Estimates, from a fitted model

Columns: ML-estimated characteristic Debye temperature [K]; ML-estimated thermal conductivity [W m⁻¹ K⁻¹]; ML-estimated Young's modulus [GPa]; ML-estimated formation enthalpy [eV per atom]
HoPd2Al: 236 29.7 102 -0.94
NdNbNi: 197 7.9 67 -0.19
KSrBi: 169 1.31 31.4 -0.81
AsIr2B2 (Cc): 262 13.6 204 -0.25
Ga2TeAu4: 137 10.7 50 -0.14
Zr2Ni0.7Ga0.3: 267 8.3 95 -0.42
Mg3Ga2Si3S12: 364 1.57 71 -1.16
CsGdO2: 282 2.18 101 -2.91